Estimates for ideal, clean interfaces

Task: estimate the surrogate r2SCAN+rVV10 result for the Pd3Te2 (110)/PrHg (100) interface.
Answer: work of separation 3.08 J/m²

Q: What does surrogate r2SCAN+rVV10 give for the YGa2 (0001)/TmIn3 (111) interface?
A: The work of separation is 2.11 J/m².

Task: estimate the surrogate r2SCAN+rVV10 result for the Cu2ZnGeS4 (001)/Cu2WS4 (001) interface.
Answer: work of separation 0.6 J/m²

Task: estimate the surrogate r2SCAN+rVV10 result for I4/mmm Bi2O2Se(103) on P4/nmm CaHI(001).
Answer: work of separation 0.3 J/m²

Task: estimate the surrogate r2SCAN+rVV10 result for the Fe3C (010)/Au (111) interface.
Answer: work of separation 3.56 J/m²

Task: estimate the surrogate r2SCAN+rVV10 result for the Ag2O (110)/AlInAs2 (100) [zincblende (110)] interface.
Answer: work of separation 1.94 J/m²

Task: estimate the surrogate r2SCAN+rVV10 result for the HgIn (01-12)/AlSb (110) interface (remark: this method failed a lab check: work of separation).
Answer: work of separation 0.78 J/m²

Q: What does surrogate r2SCAN+rVV10 give for the MnIr (101)/LiTl (110) interface?
A: The work of separation is 2.36 J/m².

Q: What does surrogate r2SCAN+rVV10 give for the Ir3Si (001)/MgPd (100) interface?
A: The work of separation is 3.64 J/m².

Task: estimate the surrogate r2SCAN+rVV10 result for the TbMg (111)/BaS (100) interface (remark: this method failed a lab check: work of separation).
Answer: work of separation 0.92 J/m²

Q: What does surrogate r2SCAN+rVV10 give for P63mc InN(10-10) on Fm-3m K2PtCl6(111)?
A: The work of separation is 0.77 J/m².

Q: What does surrogate r2SCAN+rVV10 give for Cu(001) on Sn-ended SrSnO3(010) (orthorhombic perovskite structure) (remark: this method failed a lab check: a work of adhesion's change between two substrates)?
A: The work of separation is 1.7 J/m².